crystal  functional  remark  φBn [eV]
Si(111)/Hf₅Si₃ interface, with segregated Ag  ML-r2SCAN with HSE06 band edges  this method failed a lab check  0.5
ZrCr2 on BAs(110)  ML-r2SCAN with HSE06 band edges  this method failed a lab check  1.2
Si(111)/NbIr interface, with segregated Pd  ML-r2SCAN with HSE06 band edges  this method failed a lab check  0.6
Ni3B on ZnO(000-1)  ML-r2SCAN with HSE06 band edges  this method failed a lab check  -0.2
Ga₂AsSb(001)/HfGa₃ interface  ML-r2SCAN with HSE06 band edges  this method failed a lab check  0.1
YRh5 on Si(001), with segregated Y  ML-r2SCAN with HSE06 band edges  this method failed a lab check  0.5
ZnO(0001̄)/ZrIr₃ interface  ML-r2SCAN with HSE06 band edges  this method failed a lab check  0.2
β-Ga₂O₃(2̄01)/VCoSi interface  ML-r2SCAN with HSE06 band edges  this method failed a lab check  0.0
4H-SiC(0001̄)/PdAs₂ interface  ML-r2SCAN with HSE06 band edges  this method failed a lab check  1.5
InP(001)/TiNi₂Ga interface  ML-r2SCAN with HSE06 band edges  this method failed a lab check  0.2
ZrRu on AlGaAs2(001)  ML-r2SCAN with HSE06 band edges  this method failed a lab check  0.8
3C-SiC(110)/FeGe interface  ML-r2SCAN with HSE06 band edges  this method failed a lab check  0.5
InAs(001)/SrGe interface  ML-r2SCAN with HSE06 band edges  this method failed a lab check  -0.7
CaSi2 on O-terminated diamond(001)  ML-r2SCAN with HSE06 band edges  this method failed a lab check  3.4
CdZnTe₂(110)/Ti₃Ir interface  ML-r2SCAN with HSE06 band edges  this method failed a lab check  0.4
InP(110)/Sm interface  ML-r2SCAN with HSE06 band edges  this method failed a lab check; 4f levels left out  0.2